Machine-learning estimates, not calculations

film of Co2AlSi2(0001) [P-3m1] on Tl2PtCl6(111) [Fm-3m] by surrogate r2SCAN+rVV10 (remark: this method failed a lab check: work of separation) → work of separation 0.47 J/m²
film of Ca(100) [Fm-3m] on Co2Al9(001) [P21/c] by surrogate r2SCAN+rVV10 → work of separation 1.92 J/m²
Pm-3m HfIr3(110) on Fm-3m Tl2PtCl6(110) by surrogate r2SCAN+rVV10 (remark: this method failed a lab check: work of separation) → work of separation 1.87 J/m²
film of LaNi2(110) [Fd-3m] on Ti2AlC(0001) [P63/mmc] by surrogate r2SCAN+rVV10 → work of separation 3.59 J/m²
C2/m CuAl(001) on P63/mmc Re(10-11) by surrogate r2SCAN+rVV10 → work of separation 4.16 J/m²
Pm-3m HoHg(100) on P-6m2 WC(10-11) by surrogate r2SCAN+rVV10 → work of separation 3.69 J/m²
film of AuSn(10-11) [P63/mmc] on RuO2(110) [P42/mnm] by surrogate r2SCAN+rVV10 → work of separation 1.75 J/m²
I4/mmm ZrAl3(001) on Fd-3m HfMo2(100) by surrogate r2SCAN+rVV10 → work of separation 3.89 J/m²
film of RbNdSe2(10-14) [R-3m] on BeO(11-20) [P63mc] by surrogate r2SCAN+rVV10 → work of separation 0.47 J/m²
film of NbFeSb(100) [F-43m] on Ba2CaWO6(110) [I4/m] by surrogate r2SCAN+rVV10 → work of separation 1.87 J/m²
Fm-3m PmPo(100) on Im-3m V(100) by surrogate r2SCAN+rVV10 → work of separation 2.11 J/m²
film of BaNiF6(11-20) [R-3m] on BAsO4(100) [I-4] by surrogate r2SCAN+rVV10 → work of separation 0.09 J/m²
film of ZrS(001) [P4/nmm] on Ti5Si3(10-10) [P63/mcm] by surrogate r2SCAN+rVV10 → work of separation 2.42 J/m²
Sb(0001)/BaO(110) interface by surrogate r2SCAN+rVV10 (remark: this method failed a lab check: a work of adhesion's change between two substrates) → work of separation 0.7 J/m²
film of Ti(10-11) [P63/mmc] on BiInO3(100) [Pna21] by surrogate r2SCAN+rVV10 (remark: this method failed a lab check: work of separation) → work of separation 5.05 J/m²
film of CrO2(101) [P42/mnm] on CaAl4O7(100) [C2/c] by surrogate r2SCAN+rVV10 (remark: this method failed a lab check: work of separation) → work of separation 1.67 J/m²
film of LiCl(100) [Fm-3m] on ScNiSb(110) [F-43m] by surrogate r2SCAN+rVV10 → work of separation 0.5 J/m²
Pm-3m ScRh3(100) on I4/mmm ZrAl3(001) by surrogate r2SCAN+rVV10 → work of separation 6.62 J/m²
film of Cu3Al(100) [Pmmn] on SrHg(110) [Pm-3m] by surrogate r2SCAN+rVV10 → work of separation 1.93 J/m²
film of YB2(11-20) [P6/mmm] on CaWO4(001) [I41/a] by surrogate r2SCAN+rVV10 (remark: this method failed a lab check: work of separation) → work of separation 1.32 J/m²
film of Ta(100) [Im-3m] on Ca4As2O(103) [I4/mmm] by surrogate r2SCAN+rVV10 (remark: this method failed a lab check: work of separation) → work of separation 1.81 J/m²
Fm-3m Ar(110) on P2/c GdTaO4(001) by surrogate r2SCAN+rVV10 → work of separation 0.16 J/m²
P42/mnm TaO2(101) on C2/c LuNbO4(110) by surrogate r2SCAN+rVV10 (remark: this method failed a lab check: work of separation) → work of separation 1.65 J/m²
film of InSe(0001) [P63/mmc] on BeS(111)B [F-43m] by surrogate r2SCAN+rVV10 → work of separation 0.37 J/m²
film of YPt2(100) [Fd-3m] on PbTiO3(100) [Pm-3m] by surrogate r2SCAN+rVV10 (remark: this method failed a lab check: work of separation) → work of separation 3.02 J/m²
film of Mo2B(101) [I4/mcm] on YSi2(10-10) [P6/mmm] by surrogate r2SCAN+rVV10 → work of separation 4.19 J/m²
I4/m Nb5Te4(100) on I-42d AgGaSe2(101) by surrogate r2SCAN+rVV10 (remark: this method failed a lab check: work of separation) → work of separation 0.29 J/m²
film of LaOF(001) [P4/nmm] on HgCdTe2(001) [P-4m2] [zincblende (100)] by surrogate r2SCAN+rVV10 → work of separation 0.31 J/m²
film of Co(111) [Fm-3m] on SrSn2As2(0001) [R-3m] by surrogate r2SCAN+rVV10 → work of separation 1.49 J/m²
film of Nb2C(100) [Pnma] on BaGeF6(11-20) [R-3m] by surrogate r2SCAN+rVV10 (remark: this method failed a lab check: work of separation) → work of separation 1.33 J/m²
film of Zr5Al3C(0001) [P63/mcm] on SrMg2Sb2(0001) [P-3m1] by surrogate r2SCAN+rVV10 (remark: this method failed a lab check: work of separation) → work of separation 2.63 J/m²
film of Pt3Si(10-1) [C2/m] on Pd2B(101) [Pnnm] by surrogate r2SCAN+rVV10 → work of separation 2.79 J/m²